Estimated by a model fitted to DFT

ML-predicted HSE predicts that interstitial C next to interstitial Cu in monoclinic HfO2 (space group P21/c) has a binding energy (neutral pair from neutral constituents, energy released on pairing) of 2.48 eV.
estimated HSE predicts that a calcium dopant on a hafnium site next to a carbon interstitial defect in monoclinic HfZrO₄ (space group No. 7) (an ordered alloy) has a binding energy (Ca(Hf)[2-] + Cᵢ[2-] -> (Ca(Hf)–Cᵢ)[4-], energy released on pairing) of -0.25 eV.
ML-estimated HSE predicts that an aluminum dopant on an indium site next to a selenium dopant on an oxygen site in c-In₂O₃ has a binding energy (Al(In)[0] + Se(O)[0] -> (Al(In)–Se(O))[0], energy released on pairing) of 0.38 eV.
ML-predicted HSE gives interstitial silicon next to a vanadium interstitial defect in Si a binding energy (Siᵢ[0] + vanadiumᵢ[+] -> (Siᵢ–vanadiumᵢ)[+], energy released on pairing) of 2.25 eV.